Wherever a method is named below, the value is a machine-learned estimate of what it would give, not a calculation or measurement. Some random noise has been added.

Evaluating the segregation energy (dopant energy at the best interface site minus that inside the semiconductor) for a single Ti interstitial at the interface between ScP and Si(100) (remark: an idealized interface) with ML-predicted r²SCAN gives about -0.7 eV.
For a system consisting of a vacancy of Sb next to interstitial Zr in zinc-blende GaSb (F-43m), the ML-predicted HSE complex binding energy (energy released on pairing) for neutral pair from neutral constituents is about 2.1 eV.
The E_bind for neutral pair from neutral constituents (positive if bound) obtained with ML-predicted HSE for Cd on Si's site next to interstitial Sc in zinc-blende SiGe (F-43m, an ordered alloy) is 2.5 eV.
For Nb on Ge's site next to interstitial Cr in zinc-blende SiGe (F-43m, an ordered alloy), the ML-predicted HSE binding energy of the complex (energy cost of separating the pair) for neutral pair from neutral constituents is 2.08 eV.
For the Li interstitial at the Si(100) face beneath a layer of amorphous SiO2 (remark: an idealized interface; a learned potential made the glass), we find the ML-predicted r²SCAN interface segregation energy (referenced to the dopant inside the semiconductor, negative if the best interface site attracts it) to be -1.6 eV.
The ML-predicted r²SCAN functional places the interface segregation energy (lowest-energy interface site minus semiconductor bulk site) for an interstitial H atom sitting between the Pt2Ge film and the Si(100) surface (remark: an idealized interface) at -0.74 eV.
The value we adopt for the ML-predicted r²SCAN energy of segregation (dopant at the optimal interface site minus dopant in the semiconductor) of the Be_Si substitutional defect at the buried interface of Hf5Ge3 (Mn5Si3 type)-covered Si(110) (remark: an idealized interface) is about -2.00 eV.
This section concerns an interstitial Mn atom sitting between the Lu5Si3 (relaxed from COD 7222809) film and the Si(100) surface (remark: an idealized interface), whose segregation energy per atom (most stable interface position minus a position inside the semiconductor) in ML-predicted r²SCAN is -1.99 eV.
The table lists the ML-predicted r²SCAN segregation energy (energy change on moving the dopant from inside the semiconductor to its most stable interface site) for Zn occupying one Si site located at the SiGe(100)/Nb (bcc) boundary (remark: an idealized interface) as about -1.1 eV.
The value we adopt for the ML-predicted r2SCAN+rVV10 relaxed work of adhesion of a film of In(101) on B-terminated TaB2(0001) (aluminium diboride type) with F at 1.12 monolayer coverage at the interface (remark: this method has passed no lab check, and failed one on pairs that react) is 0.67 J m-2.
If you need the interstitial trapping energy for interstitial Al attached to the dopant-decorated vacancy S4V in α-Ge (remark: all defects neutral), ML-predicted HSE gives 2.7 eV.
Going by ML-predicted HSE, the E_b for neutral pair from neutral constituents (positive = bound) for a vacancy of O next to Br on O's site in cubic Sc2O3 (Ia-3) should be -0.62 eV.
Here the complex binding energy (energy cost of separating the pair) for neutral defects for a Zr dopant on a Ge site next to interstitial Cu (Zr_Ge–Cu_i) in zinc-blende Si0.5Ge0.5 (long-range-ordered alloy) is given by ML-predicted HSE as 1.02 eV.
Note that the ML-predicted r²SCAN dopant segregation energy (positive if the dopant prefers the semiconductor interior to every interface site) for the Se-on-Si substitution at the Na (bcc)/Si(100) interface (remark: an idealized interface) is about -3.6 eV.
For Al_{Zn}–Bi_{Se} in ZnSe, the binding energy (positive if they attract) (between neutral defects) expected from ML-predicted HSE is 2.2 eV.
Going by ML-predicted HSE, the binding energy (positive if they attract) (between neutral defects) for Cd on Ge's site next to P on Ge's site in zinc-blende SiGe (F-43m, an ordered alloy) should be 1.2 eV.
